crystal  symmetry  functional  cohesive energy Ec including the spin-orbit interaction [eV per atom]
Ba1 La2 Pt6  No. 12  ML-r²SCAN  5.50
C1 Nb1 Ti1  No. 129  ML-r²SCAN  6.89
Y2Ga3Al4Ge  P-4m2  ML-r²SCAN  3.82
Pd9 Sn1 Y2  No. 123  ML-r²SCAN  4.77
Ca1 Ga1 Ni2 Sc1  No. 44  ML-r²SCAN  4.04
Cr2 Ir1 Rh1  No. 25  ML-r²SCAN  4.86
K2PtI3Br  Amm2  ML-r2SCAN+rVV10  2.78
Br6 Rb1 Ta1  No. 216  ML-r2SCAN+rVV10  3.40
La2 Pt9 Y1  No. 166  ML-r²SCAN  5.81
Mg3Pt8Cu  R3m  ML-r²SCAN  4.69
Co2 Ga3 La1 Rh2  No. 8  ML-r²SCAN  4.48
Au1 Ca1 Pd26 Sn6 Ta2  No. 1  ML-r²SCAN  4.54
Cu2 Mn2 Sn1 Zn1  No. 160  ML-r²SCAN  3.19
Mg1 Ru2 Se5  No. 194  ML-r2SCAN+rVV10  3.95
Cu1 In1 Te3 Zr1  No. 11  ML-r2SCAN+rVV10  3.82
Ag5 Al1 Au6  No. 71  ML-r²SCAN  3.43
Au8 Cu1 Mg2  No. 71  ML-r²SCAN  3.53
As1 Zr5  No. 12  ML-r²SCAN  5.52
Sn3 Zn1 Zr5  No. 193  ML-r²SCAN  4.90
F12 In3 K2 Rb1  No. 166  ML-r²SCAN  3.98
B4 La1 Pd3 Sr2  No. 115  ML-r²SCAN  4.79
Co1 O3 S4 Sc6 Sn1  No. 35  ML-r²SCAN  5.76
Ba3PbBr4F4  P4mm  ML-r2SCAN+rVV10  4.51
Ge2 N3 Sn2 Sr12  No. 8  ML-r²SCAN  3.33
Sr6Pt2P  C2/m  ML-r2SCAN+rVV10  3.62
Au5 Cu6 Zn1  No. 71  ML-r²SCAN  3.65
Au5 Ta1  No. 12  ML-r²SCAN  4.29
Ba1 In2 Sr1  No. 25  ML-r²SCAN  2.63
Au2 Ga1 La8  No. 12  ML-r²SCAN  4.13
Pb1 Pd1 Pt3  No. 5  ML-r²SCAN  4.37
SnCl4·8H2O  No. 15  ML-r²SCAN  3.48
Mg1 Pt2 V1  No. 123  ML-r²SCAN  4.91